1. Sc9SnPd12Pt15Au3 (P21/m, #11): ML-DFT (r2SCAN) shear modulus G 67 GPa
2. Al2Ti2AsNbO12 (Cm, #8): ML-DFT (r2SCAN) shear modulus G 105 GPa